Estimates, from a fitted model

Columns: ML-estimated highest phonon frequency [cm⁻¹]; ML-estimated rigidity modulus [GPa]; ML-estimated melting point [kelvins]; ML-estimated bulk modulus B [GPa]
Be2K2O5Rb4 = 822 13.7 1051 38
Cu4S9Sb2 = 378 22.2 803 54
Sr3MgTa1.7P0.3O9 = 905 88 2277 150
Br5HgLa (#2) = 206 9.6 714 23
NaSi2Y2 = 343 44.0 1686 64
Al0.93Ga0.07Co4S8 (#160) = 443 53 1423 110
S3TbZn = 370 31.9 1459 72
Na3O4P = 1090 29.1 1372 55
SbSe3Tl3 = 204 6.4 624 19
NbO9Si3Tl = 1183 39.9 1453 61
BiN3O6 = 1650 12.4 502 23
LiBr0.36F0.64 = 325 30.1 951 47
KO4V2 = 742 44.5 1595 100
YbSnClO3 = 685 43.3 1728 90
C5Gd3In3 (#194) = 737 55 1624 90
MgNaP = 331 26.4 1365 42
Cl10In6Ni = 318 8.9 575 21
B3ErRe = 860 153 2529 230
La0.03Ca0.97Fe6 = 331 55 1461 100
PrB2FO4 = 1416 56 1479 120
P42/mnm Sn0.97Sb0.03O2 = 791 99 2153 210
Ca2FeH6 = 1781 47.8 1354 62
I0.02Br1.98O4 = 906 11.1 387 17
IrMnPbS6 = 407 31.6 1156 64
P-1 K4ZrS4 = 373 8.9 1168 21
Ba2CdLa2O11W2 = 815 51 1765 100
Zn0.83Fe0.17Cu2GeS4 = 383 33.1 1238 80
Na3In2Sb2P = 264 13.6 929 29
CsGaO6Si2 = 1130 32.2 1497 50
CaGe2MgO6 = 878 62 1675 110
La6MnBr10 = 219 12.0 1143 27
FPd = 395 24.2 1015 90